## junction between In0.4375Al0.25Ga0.3125As0.5P0.5 and In0.125Al0.875As0.8125Sb0.1875, (001) orientation, at the in-plane lattice constant of GaAs
ML-HSE06+SOC results
remark: this method failed a lab check
hole barrier from the first layer into the second: -0.23 eV

## junction between InAlSb (6.25% In) and CdSe, (001) orientation, at the in-plane lattice constant of InAs0.125Sb0.875
ML-HSE06+SOC results
remark: this method failed a lab check
hole barrier from the first layer into the second: 0.91 eV

## Hg0.4375Mg0.5625Se/Al0.375Ga0.625As0.125Sb0.875 on GaSb(001)
ML-HSE06+SOC results
remark: this method failed a lab check
hole barrier from the first layer into the second: -1.30 eV

## junction between AlSb and HgMgSe (18.75% Hg), (001) orientation, at the in-plane lattice constant of GaSb
ML-HSE06+SOC results
remark: this method failed a lab check
hole barrier from the first layer into the second: 1.57 eV

## junction between AlAsSb (87.5% Sb) and Al0.5625Ga0.4375As0.3125Sb0.6875, (001) orientation, at the in-plane lattice constant of InAs
ML-HSE06+SOC results
remark: this method failed a lab check
hole barrier from the first layer into the second: -0.16 eV

## AlAs0.6875Sb0.3125/Al0.1875Ga0.8125As on GaAs(001)
ML-HSE06+SOC results
remark: this method failed a lab check
hole barrier from the first layer into the second: 0.15 eV

## junction between CdSSe (43.75% Se) and InAsP (75% P), (001) orientation, at the in-plane lattice constant of InAs0.6875Sb0.3125
ML-HSE06+SOC results
remark: this method failed a lab check
hole barrier from the first layer into the second: -0.72 eV

## junction between InGaAs (37.5% In) and InAlSb (18.75% In), (001) orientation, at the in-plane lattice constant of InAs
ML-HSE06+SOC results
remark: this method failed a lab check
hole barrier from the first layer into the second: -0.14 eV

## junction between In0.625Al0.1875Ga0.1875As and InGaP (75% In), (001) orientation, at the in-plane lattice constant of InP
ML-HSE06+SOC results
remark: this method failed a lab check
hole barrier from the first layer into the second: 0.27 eV

## junction between InAsP (37.5% P) and GaAsSb (81.25% Sb), (001) orientation, at the in-plane lattice constant of InAs
ML-HSE06+SOC results
remark: this method failed a lab check
hole barrier from the first layer into the second: -0.63 eV

## junction between ZnCdSe (50% Zn) and InSb, (001) orientation, at the in-plane lattice constant of CdTe
ML-HSE06+SOC results
remark: this method failed a lab check
hole barrier from the first layer into the second: -1.03 eV

## junction between AlSb and CdMgSe (62.5% Cd), (001) orientation, at the in-plane lattice constant of GaSb
ML-HSE06+SOC results
remark: this method failed a lab check
hole barrier from the first layer into the second: 1.49 eV

## junction between GaAs and HgMgS (6.25% Hg), (001) orientation, at the in-plane lattice constant of Al0.375Ga0.625As
ML-HSE06+SOC results
remark: this method failed a lab check
hole barrier from the first layer into the second: 2.25 eV

## junction between SiGe (21.875% Ge) and ZnCdSe (81.25% Zn), (001) orientation, at the in-plane lattice constant of In0.3125Al0.6875P
ML-HSE06+SOC results
remark: this method failed a lab check
hole barrier from the first layer into the second: 0.77 eV

## Cd0.5625Mg0.4375Se0.6875Te0.3125/GaAs0.3125Sb0.6875 on InP(001)
ML-HSE06+SOC results
remark: this method failed a lab check
hole barrier from the first layer into the second: -1.19 eV

## Hg0.5625Mg0.4375Se/Al0.75Ga0.25As0.5Sb0.5 on In0.8125Ga0.1875As(001)
ML-HSE06+SOC results
remark: this method failed a lab check
hole barrier from the first layer into the second: -0.87 eV

## junction between ZnSeTe (68.75% Te) and In0.875Al0.125As0.5625Sb0.4375, (001) orientation, at the in-plane lattice constant of GaSb
ML-HSE06+SOC results
remark: this method failed a lab check
hole barrier from the first layer into the second: -0.53 eV

## junction between AlAsSb (62.5% Sb) and AlAs, (110) orientation, at the in-plane lattice constant of InP
ML-HSE06+SOC results
remark: this method failed a lab check
hole barrier from the first layer into the second: 0.60 eV

## junction between AlGaN (81.25% Al) and MgZnO (31.25% Mg), (0001) orientation, at the in-plane lattice constant of GaN
ML-HSE06+SOC results
remark: this method failed a lab check
hole barrier from the first layer into the second: -0.25 eV

## junction between In0.375Ga0.625As0.0625Sb0.9375 and GaSb, (001) orientation, at the in-plane lattice constant of InP
ML-HSE06+SOC results
remark: this method failed a lab check
hole barrier from the first layer into the second: 0.10 eV

## junction between AlSb and InAsP (50% P), (001) orientation, at the in-plane lattice constant of InP
ML-HSE06+SOC results
remark: this method failed a lab check
hole barrier from the first layer into the second: 0.60 eV

## In0.8125Ga0.1875As/AlSb on InP(001)
ML-HSE06+SOC results
remark: this method failed a lab check
hole barrier from the first layer into the second: -0.37 eV

## AlP/Mg0.25Cd0.125Zn0.625O on Mg0.0625Zn0.9375O(0001)
ML-HSE06+SOC results
remark: this method failed a lab check
hole barrier from the first layer into the second: 0.48 eV

## junction between SiGe (93.75% Ge) and SiSn (3.125% Sn), (001) orientation, at the in-plane lattice constant of Si
ML-HSE06+SOC results
remark: this method failed a lab check
hole barrier from the first layer into the second: 0.86 eV